These calculated values have been blurred a little, so none is exact.

Q: What is the approximate r²SCAN energy at the Ge site in bulk Si₀.₅Ge₀.₅ relative to the main interface site for a substitutional Pb impurity (Ge or Si site) at the Si₀.₅Ge₀.₅-on-Si(001) interface (1.69 × 10¹⁴ atoms per square centimeter) (remark: the alloy is an ordered stand-in)? A: about -0.01 eV.
The approximate r²SCAN value of the E(Ga site, 1st atomic layer of GaN) − E(main interface site) for the Si-on-Al or Si-on-Ga substitutional defect at the interface of AlN on (0001) GaN (2.85 × 10¹⁴ atoms per square centimeter) is 0.1 eV.
The approximate HSE06 value of the interstitial energy in the In₀.₅Al₀.₅As interior with respect to the main interface site for Cu as an interstitial at the interface of In0.5Al0.5As on InP(001) (1.43×10¹⁴ per cm²) is about -0.03 eV.
Next is the B-on-Al or B-on-Ga substitutional defect at the interface of Al₀.₅Ga₀.₅As on (001) GaAs (1.56 × 10¹⁴ atoms per square centimeter), where approximate r²SCAN puts the energy with respect to the main interfacial site when substituting for gallium in the fourth atomic layer of GaAs at about 0.0 eV.
Approximate r²SCAN | Si₀.₅Ge₀.₅ on Ge(001) with a substitutional In impurity (Ge or Si site) at the interface (1.55 × 10¹⁴ atoms per square centimeter) (remark: the alloy is an ordered stand-in) | ΔE vs. main interface site (Ge site, Ge interior) | about -0.03 eV
Result for the B-on-Al or B-on-In substitutional defect at the interface of In₀.₅Al₀.₅As on (001) InP (1.43 × 10¹⁴ atoms per square centimeter), approximate r²SCAN level, E(In site, 1st atomic layer of InP) − E(main interface site): about -0.02 eV.
Going by approximate HSE06, the ΔE vs. main interface site (Ge site, Ge interior) for an interfacial Bi_Ge or Bi_Si defect in the Ge/Si(001) heterostructure (1.69 × 10¹⁴ atoms per square centimeter) should be 0.0 eV.
The table lists the approximate r²SCAN relative energy ΔE at the substitutional As site in the third atomic layer of GaAs (main interface site taken as zero) for Se substituting for As at the AlAs/GaAs(001) heterointerface (1.56 × 10¹⁴ atoms per square centimeter) as about 0.1 eV.
Note that the approximate r²SCAN energy at the As site in bulk GaAs relative to the main interface site for O in place of As at the interface of Al0.5Ga0.5As on GaAs(001) (1.56×10¹⁴ per cm²) is 1.14 eV.
Estimated total energy with the impurity replacing Ge in the first atomic layer of Ge minus that with it at the main interface site for an interfacial Te_Ge or Te_Si defect in the Ge/Si(001) heterostructure (1.69 × 10¹⁴ atoms per square centimeter) (approximate r²SCAN): -0.01 eV.
Method: approximate r²SCAN; property: ΔE vs. main interface site (Si site, Si interior); structure: a substitutional Pb impurity (Ge or Si site) at the Si₀.₇₅Ge₀.₂₅-on-Si(001) interface (1.69 × 10¹⁴ atoms per square centimeter) (remark: the alloy is an ordered stand-in); value: about 0.08 eV.
Applied to substitutional Sn on the Al, Ga or In site at the In₀.₅Al₀.₅As/In₀.₅Ga₀.₅As(001) heterointerface (1.44 × 10¹⁴ atoms per square centimeter), approximate r²SCAN gives the ΔE vs. main interface site (In site, In₀.₅Ga₀.₅As atomic layer 8) as -0.06 eV.
We consider Na_i at the Ge/Si(111) heterointerface (1.95 × 10¹⁴ atoms per square centimeter), for which the approximate HSE06 energy of an interstitial in bulk Si relative to the main interface site is about 0.21 eV.
The table lists the approximate HSE06 ΔE vs. main interface site (Si site, Si interior) for a substitutional Be impurity (Ge or Si site) at the Si₀.₇₅Ge₀.₂₅-on-Si(110) interface (1.19 × 10¹⁴ atoms per square centimeter) (remark: the alloy is an ordered stand-in) as about 0.33 eV.
